Machine-learning estimates, not calculations

monoclinic Pd5B2(201)/cubic TmAu(111) interface; ML-predicted r2SCAN+rVV10; work of separation: 3.28 J/m²
cubic LaRu2(100)/cubic LaAlO3(100) interface; ML-predicted r2SCAN+rVV10 (remark: this method failed a lab check: work of separation); work of separation: 2.12 J/m²
Ag(001) bonded to MnP-type NiGe(210); ML-predicted r2SCAN+rVV10 (remark: this method has passed no lab check, and failed one on pairs that react); work of separation: 1.88 J/m²
Y(0001) bonded to ruthenium diboride-type OsB2(210); ML-predicted r2SCAN+rVV10 (remark: this method has passed no lab check, and failed one on pairs that react); work of separation: 3.87 J/m²
P3112 V6C5(0001) on Pm-3m PrB6(111); ML-predicted r2SCAN+rVV10; work of separation: 3.27 J/m²
cubic ErSb(100)/hexagonal YCu5(0001) interface; ML-predicted r2SCAN+rVV10; work of separation: 1.99 J/m²
tetragonal RuO2(100)/cubic YIr2(110) interface; ML-predicted r2SCAN+rVV10; work of separation: 3.31 J/m²
cubic YRh2(111)/trigonal MgCl2(0001) interface; ML-predicted r2SCAN+rVV10 (remark: this method failed a lab check: work of separation); work of separation: 0.64 J/m²